Within ML-r2SCAN+rVV10, Bi2NbO6 (P-421m) is found to have a formation energy of -1.9 eV atom⁻¹.
amorphous Si<sub>0.59</sub>P<sub>0.41</sub>O<sub>1.17</sub>N<sub>0.69</sub> was studied in ML-DFT (r2SCAN) (remark: a learned potential made the glass), where its static dielectric constant equals 5.5.
a film of Ti<sub>3</sub>Pd<sub>5</sub> on Si(111), with segregated Se was studied in ML-r2SCAN with HSE06 band edges (remark: this method failed a lab check), where its n-SBH equals 0.4 eV.
ML GeSe contacted by TiTe<sub>2</sub> was studied in ML-r2SCAN+rVV10, where its unrelaxed work of adhesion equals 0.3 J/m².
Within an ML model of a dielectric-dependent hybrid + spin-orbit coupling, BiLuO<sub>3</sub>/LaScO<sub>3</sub> on a (001) La<sub>0.5</sub>Bi<sub>0.5</sub>In<sub>0.5</sub>Y<sub>0.5</sub>O<sub>3</sub> substrate (remark: this method failed a lab check) is found to have a valence-band edge of BiLuO<sub>3</sub> above that of LaScO<sub>3</sub> of 0.8 eV.
Within ML-DFT (r2SCAN), orthorhombic La<sub>3</sub>Mn<sub>3</sub>Ir<sub>2</sub>N<sub>4</sub> (Amm2) is found to have a shear modulus of elasticity of 68 GPa.
Within ML-r2SCAN+rVV10 with HSE06 band edges, ML MoSi<sub>2</sub>N<sub>4</sub> contacted by Ni(110) (remark: this method failed a lab check) is found to have an n-SBH of 0.0 eV.
RbPbLaF6 (P3) was studied in ML-PBE0, where its predicted VBM–CBM gap equals 7.5 eV.
orthorhombic Y<sub>4</sub>SiO<sub>8</sub> (Pnma) was studied in ML-DFT (r2SCAN), where its effective mass of electrons equals 0.9 m_0.
Within ML-HSE06, on the structure from r2SCAN+U, FeTcO3 (P-1) is found to have an ε<sub>∞</sub> (HSE06) of 6.8.
LaZnYTiS6 (Pc) was studied in ML-r2SCAN+U, where its bulk modulus B<sub>0</sub> equals 73 GPa.
amorphous Si<sub>0.81</sub>Nb<sub>0.14</sub>B<sub>0.05</sub>ON<sub>0.7</sub> was studied in ML-r2SCAN+rVV10 (remark: a learned potential made the glass), where its elastic modulus (E) equals 127 GPa.
Within an ML model of a learned potential, amorphous As40Te36Se24 is found to have a density of 4.9 g cm⁻³.
Within ML-DFT (r2SCAN), orthorhombic La<sub>3</sub>Sr<sub>4</sub>Ag<sub>4</sub> (Immm) is found to have a predicted VBM–CBM gap of 0.0 eV.
Ti<sub>2</sub>AlC(0001) on a SrO(100) substrate was studied in ML-r2SCAN+rVV10 with HSE06 band edges (remark: this method failed a lab check), where its n-SBH equals 0.5 eV.
orthorhombic Li<sub>4</sub>Ca<sub>3</sub>P<sub>4</sub> (Immm) was studied in ML-DFT (r2SCAN), where its isotopically pure average lattice thermal conductivity at 300 K (r2SCAN, BTE) equals 4 W/(m·K).
tetragonal Rb<sub>5</sub>TbMo<sub>4</sub>O<sub>16</sub> (I4<sub>1</sub>/a) was studied in ML-DFT (r2SCAN) (remark: 4f levels left out), where its predicted VBM–CBM gap equals 4.5 eV.
cubic LaHfTi<sub>3</sub>Nb<sub>2</sub>N<sub>6</sub> (I-43m) was studied in ML-DFT (r2SCAN), where its predicted VBM–CBM gap equals 0.0 eV.
monoclinic BaSr<sub>2</sub>VFe<sub>3</sub>Si<sub>2</sub>O<sub>14</sub> (Pm) was studied in ML-r2SCAN+U, where its α<sub>V</sub>/3 at 300 K equals 9 ×10⁻⁶ K⁻¹.
Within ML-r2SCAN+rVV10, amorphous C49B35H8N8 at 2.289 g/cm³ (remark: a learned potential made the glass) is found to have an elastic modulus (E) of 254 GPa.
Within ML-DFT (r2SCAN), rhombohedral Mg<sub>3</sub>MnIr<sub>8</sub> (R3m) is found to have a plasma frequency ω<sub>p</sub> of 3.3 eV.
Within ML-DFT (r2SCAN), trigonal Cu<sub>6</sub>ZnAl<sub>3</sub> (P3m1) is found to have a predicted VBM–CBM gap of 0.0 eV.
Within ML-r2SCAN+rVV10, ML MoSSe (S side down) contacted by Sn(101) is found to have an unrelaxed work of adhesion of 0.4 J/m².
cubic ordered MgSe<sub>0.75</sub>S<sub>0.25</sub> (Pm-3m) (calculated at 300 K) was studied in ML-DFT (r2SCAN), where its κ<sub>lat</sub> without phonon-isotope scattering equals 8 W/(m·K).
The (10-12) surface of GeO2 (P-62c) was studied in ML-DFT (r2SCAN), where its surface energy γ equals 0.9 J/m².
trigonal NaPuVF<sub>6</sub> (P-31c) was studied in ML-hybrid DFT (HSE06), where its high-frequency relative permittivity equals 2.4.
Within ML-DFT (r2SCAN), Ti in Cu at 500 K is found to have a grain-boundary segregation free energy ΔG<sub>seg</sub> of -0.5 eV.
Sr2NiAu10 (I4/mmm) was studied in ML-DFT (r2SCAN), where its room-temperature resistivity equals 20 μΩ-cm.
monoclinic SrCa<sub>2</sub>(O<sub>2</sub>)<sub>3</sub> (C2/c) was studied in ML-DFT (r2SCAN), where its effective mass of electrons equals 1.6 m_0.
Within ML-DFT (r2SCAN), crystalline Cr<sub>3</sub>V/a-HfO<sub>2</sub>, with 7 interfacial O atoms per nm² (remark: a learned potential made the glass; this method failed a lab check) is found to have an EWF of 4.4 eV.
A native Sc interstitial in orthorhombic ScAlO<sub>3</sub> (Pna2<sub>1</sub>) (in the growth environment that most promotes this defect) was studied in ML-r2SCAN with HSE06 band edges (remark: further charges may be stable), where its defect formation energy E^f for a mid-gap Fermi level equals 2.0 eV.
Within ML-DFT (r2SCAN), hexagonal Y<sub>2</sub>Ni<sub>3</sub>Ru (P6<sub>3</sub>/mmc) is found to have a plasma frequency ω<sub>p</sub> of 2.8 eV.